Estimates for ideal, clean interfaces

According to estimated r2SCAN+rVV10, Fm-3m Ir(111) on I4/mcm Hf2Ge(211) has a work of separation of 5 J/m². At the estimated r2SCAN+rVV10 level, a NiB(010)/CdGeAs₂(100) junction (remark: this method failed a lab check: work of separation) shows a work of separation of 1.4 J/m². At the estimated r2SCAN+rVV10 level, Al(111) in contact with WSi-terminated W₅Si₃(110) (remark: this method has passed no lab check, and failed one on pairs that react) shows a work of separation of 3.6 J/m². According to estimated r2SCAN+rVV10, Cu₃Au(111) in contact with NaF(110) (remark: this method failed a lab check: a work of adhesion's change between two substrates) has a work of separation of 0.6 J/m². At the estimated r2SCAN+rVV10 level, a ZrNi₃(0001)/InTe(100) junction shows a work of separation of 1.9 J/m². According to estimated r2SCAN+rVV10, Pm-3m CsHgF3(100) on P-4m2 CdZnTe2(001) [zincblende (100)] has a work of separation of 1 J/m². According to estimated r2SCAN+rVV10, Zr(0001) on GaN(11−20) (wurtzite structure) (remark: this method failed its lab check) has a work of separation of 3.2 J/m². At the estimated r2SCAN+rVV10 level, a NiAs(101̄1)/Fe₃Al₂Si₄(001) junction shows a work of separation of 3.5 J/m². According to estimated r2SCAN+rVV10, a Pd₄S(110)/SrF₂(111) junction (remark: this method failed a lab check: work of separation) has a work of separation of 0.6 J/m². According to estimated r2SCAN+rVV10, P4132 Nb3Al2C(100) on Ibam Ba2ZnSb2(010) (remark: this method failed a lab check: work of separation) has a work of separation of 1.7 J/m². According to estimated r2SCAN+rVV10, Cr(110) in contact with WSi₂(001) (remark: this method has passed no lab check, and failed one on pairs that react) has a work of separation of 4 J/m². At the estimated r2SCAN+rVV10 level, a NbAs(101)/NaBr(100) junction (remark: this method failed a lab check: work of separation) shows a work of separation of 0.4 J/m².